Rough figures, taken from calculations and perturbed at random

crystal	space group	system	theory	remark	result
wurtzite GaN	P63mc	Mg on Ga's site next to P on N's site	approximate HSE06	Mg_Ga–P_N(+5) may not be converged; Mg_Ga–P_N can rearrange into a lower defect	transition level below conduction band (+5/0) 2.42 eV
diamond cubic Si	Fd-3m	Se on Si's site next to a vacancy of Si	approximate HSE06	at or just beyond a band edge in HSE06	transition level above valence band (+2/+1) -0.12 eV
sapphire (aluminum oxide)	-	Zn-Cl pair (Zn_Al–Cl_O)	approximate HSE06	the host may rearrange around Cl_O(-1)	binding energy (positive if they attract) (Fermi level at the conduction band's bottom) 0.55 eV
monoclinic zirconium dioxide	-	F-N pair (F_i–N_O)	approximate HSE06	N_O–F_i(0) can rearrange into a lower defect; N_O–F_i can rearrange into a lower defect	transition level above valence band (0/-2) 1.86 eV
hafnia	Pca21, orthorhombic	Zr-La pair (Zr_Hf–La_Hf)	approximate HSE06	-	binding energy (positive if they attract) (Fermi level at mid-gap) -0.31 eV
4H-silicon carbide	P63mc, hexagonal	defect pair of vanadium incorporated on the Si sublattice and S incorporated on the C sublattice	approximate HSE06	-	binding energy (positive if they attract) (S_C(+2) + vanadium_Si(-1) → S_C–vanadium_Si(+1)) 1.74 eV
alpha-quartz silicon dioxide	-	Cu-C pair (Cu_i–C_O)	approximate HSE06	the host may rearrange around C_O–Cu_i(-3); C_O–Cu_i(-3) may not be converged	transition level above valence band (-1/-3) 7.72 eV
carbon	Fd-3m, cubic	Ge-Be pair (Ge_C–Be_C)	approximate HSE06	-	transition level above valence band (0/-1) 4.1 eV
monoclinic gallium(III) oxide	-	Ga-In pair (Ga_i–In_Ga)	approximate HSE06	-	binding energy (positive if they attract) (Fermi level at the host's own trapped hole's level) 0.13 eV